## Cd4ZnS5 [R3m], Al on Zn's site
ML-HSE06 results
remark: further charges may be stable
trap level Et − Ev (+/0): 2.17 eV

## Rb4Fe2S5 [P-1], neutral missing S atom, S-rich regime
ML-r2SCAN+rVV10 results
E_form: 2.66 eV

## FeCo14Ni [Amm2]
ML-r²SCAN results
unscreened plasma frequency: 6.05 eV

## TlSbTe2(10-14)/TeO2(110) interface
ML-r2SCAN+rVV10 with HSE06 band edges results
valence-band offset (TlSbTe2 minus TeO2): 2.22 eV

## RbNaAl2Br8 [R-3], calculated at 300 K
ML-r2SCAN+rVV10 results
lattice contribution to thermal conductivity in the isotopically pure limit: 0.34 W/(m·K)

## Na3HgSbTe2Se2 [Ibam]
ML-HSEsol results
remark: without LO-TO splitting
highest Γ-point phonon frequency: 220 1/cm

## Sc6MnS4 [C2/m]
ML-r²SCAN results
formation energy from the elements: -1.51 eV/atom

## interface of β-Ga1.75In0.25O3 with β-AlGa0.75In0.25O3, (010) orientation, at the in-plane lattice constant of β-AlGaO3
an ML model of a dielectric-dependent hybrid + spin-orbit coupling results
remark: this method failed a lab check
conduction-band offset (β-AlIn0.25Ga0.75O3 minus β-In0.25Ga1.75O3): 0.91 eV

## Ca2V2IrO9 [C2]
ML-r²SCAN results
shear modulus: 32.3 GPa

## amorphous Ag54Mg29Sn17 oxide
ML-r2SCAN+rVV10 results
remark: a learned potential made the glass
formation energy relative to the pure elements: -1.51 eV/atom

## MnTeSe3(001) surface [Pnma]
ML-r²SCAN results
E_vac − EF: 5.03 eV

## Si8C8H3(10-10) surface [P63]
ML-r²SCAN results
valence band maximum below the vacuum level: 5.05 eV